At the ML-r²SCAN+rVV10 with HSE06 band edges level, the Sc(10-10)–single-layer SnO interface (remark: this method failed a lab check) shows an electron barrier of 1.9 eV. At the ML-r²SCAN level, the (111) surface of Sn4O2IBrF2 (space group P-1) shows an ionization potential of 5.6 eV. At the ML-r²SCAN+rVV10 level, amorphous Si0.66Ca0.34OxNy (N/(N+O) = 0.67) (remark: a learned potential made the glass) shows a density of 2.9 g/cm³. At the ML-r²SCAN level, CaRhAl (space group Pnma) shows a resistivity at 300 K of 19 μΩ cm.